| crystal | symmetry | case | functional | formation energy [eV] |
|---|---|---|---|---|
| SbB3O6 | C2 | neutral O vacancy, O-rich | ML-r2SCAN | 5.04 |
| Y5Mn2Te2 | Cmcm | neutral Te vacancy, Te-rich | ML-r2SCAN+rVV10 | 4.30 |
| CoRaO₃ | #221 | neutral O vacancy defect, O-rich regime | ML-r2SCAN | 0.01 |
| Ga₃Ta₅ | #140 | neutral Ga vacancy defect, Ga-rich regime | ML-r2SCAN | 2.95 |
| ZrSr₃Se₅ | #12 | neutral Zr vacancy defect, Zr-rich regime | ML-r2SCAN+rVV10 | 7.48 |
| Sn₃Mg₂O₈ | #12 | neutral Mg vacancy defect, Mg-rich regime | ML-r2SCAN | 10.20 |
| BiLa₂Te₃ | #129 | neutral Te vacancy defect, Te-rich regime | ML-r2SCAN+rVV10 | 2.26 |
| Ni₄CN₃ | #13 | neutral C vacancy defect, C-rich regime | ML-r2SCAN | -0.02 |